| Compound | Space group | Case | Method | Valence band maximum below the vacuum level [eV] |
|---|---|---|---|---|
| BiMoO4 | No. 30 | (2 1 0) facet | ML-r2SCAN+U | 5.36 |
| Ca2GeS4 | No. 62 | (1 2 1) facet | ML-r2SCAN+rVV10 | 5.58 |
| TeO3 | No. 2 | (1 0 1) facet | ML-r2SCAN meta-GGA | 7.93 |
| Na2Ti4HgMoO13 | No. 14 | (0 0 1) facet | ML-GGA-PBEsol | 6.60 |